Machine-learning estimates, not calculations

beta-silicon nitride in P63/m, oxygen–phosphorus defect pair (O(N)–P(N)) by ML-predicted DFT-HSE06 (remark: shallow levels aren't counted) → (2+/+) charge transition level below the CBM 5.53 eV
2H-molybdenum(IV) sulfide in P63/mmc, germanium–titanium defect pair (Ge(Mo)–Ti(Mo)) by ML-predicted DFT-HSE06 (remark: shallow levels aren't counted) → (-/2-) charge transition level below the CBM 0.91 eV